{"formula": "amorphous Y0.7B0.3O0.91N0.39 on GaN", "xc": "ML-r2SCAN with hybrid band edges", "remark": "a learned potential made the glass; this method failed a lab check", "conduction-band edge of Y0.7B0.3O0.91N0.39 above that of GaN [eV]": 1.56}
{"formula": "monoclinic gallium oxide (100)/stannite Cu2CdGeTe4(001) heterostructure", "xc": "ML-r2SCAN+rVV10 with HSE06 band edges", "valence-band edge of Ga2O3 above that of Cu2CdGeTe4 [eV]": -3.35}